Properties predicted by machine learning:

the hexagonal WN(0001)/rhombohedral Bi2Te2Se(0001) interface, fit 2 was studied in ML-r2SCAN+rVV10 (remark: this method failed a lab check), where its ideal work of separation equals 1.8 J m⁻².

Within ML-r2SCAN+rVV10, the hexagonal La(0001)/cubic BaSnO3(100) interface (remark: this method failed a lab check) is found to have an ideal work of separation of 3.6 J m⁻².

Ama2 Sr2GeSe4(010) on P42/mnm SnO2(100) was studied in ML-r2SCAN+rVV10 (remark: this method failed a lab check), where its ideal work of separation equals 0.6 J m⁻².

Pm-3m ScPd3(110) on P63mc CdS(10-10) was studied in ML-r2SCAN+rVV10 (remark: this method failed a lab check), where its ideal work of separation equals 1.8 J m⁻².